Estimated by a model fitted to DFT

Formula  Symmetry  Case  Method  Remark  Result
α-Al2O3  -  complex of the Zn-on-Al substitution and Be on the Al sublattice at nearest-neighbour separation  ML-predicted HSE06  shallow levels aren't counted  ε(+1/0) above the valence band maximum 0.76 eV
HfZrO4  Pc  first-neighbour pair formed by As substituting for Hf and Mg at a site normally held by Hf, an ordered alloy  ML-HSE06  shallow levels aren't counted  ε(-3/-5) above the valence band maximum 5.06 eV
4H-SiC  -  interstitial W atoms in the +1 charge state  ML-HSE06  -  diffusion barrier 2.71 eV
monoclinic HfO2  P21/c  Ta atom occupying a Hf site paired with a Ni_i interstitial  ML-estimated HSE06  -  equilibrium binding energy at the host's own trapped hole's level -1.33 eV
m-ZrO2  -  Ga_O-Sr_Zr complex  ML-predicted HSE06  -  defect-pair binding energy for Ga_O(+3) + Sr_Zr(-2) → Ga_O–Sr_Zr(+1) 1.92 eV
tetragonal SrTiO3  -  Fe in place of one Ti atom next to a Mg_Ti substitution  estimated HSE06  shallow levels aren't counted  transition level above valence band (+2/+1) 0.4 eV
alpha-quartz SiO2  P3221  boron in place of one silicon atom next to selenium replacing an oxygen atom  estimated HSE06  shallow levels aren't counted  CBM-referenced depth of ε(+1/0) 5.28 eV
Cu2O  -  Ru interstitial with charge +2, cuprite  surrogate HSE06  -  migration energy 1.03 eV
zinc-blende InP  F-43m  N_P substitution paired with Si in place of one P atom  estimated HSE06  -  stabilization energy of the pair in N_P(0) + Si_P(-1) → N_P–Si_P(-1) 0.08 eV
Pt  Fm-3m  chromium migration by the vacancy mechanism, fcc, on Pt's site, paired with a vacancy of Pt  ML-estimated r2SCAN  -  migration barrier 1.21 eV
monoclinic Ga2O3  -  N substituting for O next to the C-on-O substitution  surrogate HSE06  -  binding energy (attraction positive) for C_O(+3) + N_O(0) → C_O–N_O(+3) 3.25 eV
zinc-blende BN  -  O on the N sublattice as a nearest neighbour of the Hf_B substitutional defect  ML-predicted HSE06  -  pair binding energy for a Fermi level at the conduction band's bottom 3.32 eV